Machine-learning estimates (not simulated directly)

Within ML-r2SCAN+rVV10, the 1L BiOI/Ag(100) interface is found to have an energy per unit area to separate the interface into unrelaxed slabs of 0.5 J m-2. Within ML-r2SCAN+rVV10, monolayer BiOBr on Ti2CCl2 is found to have an energy per unit area to separate the interface into unrelaxed slabs of 0.2 J m-2.